YZn$_{3}$As$_{3}$ (room temperature) — ML-estimated phonon thermal conductivity: 2.6 W/(m K)
For Sm$_{2}$Cr$_{2}$C$_{3}$: ML-estimated lattice thermal conductivity ≈ 15 W/(m K)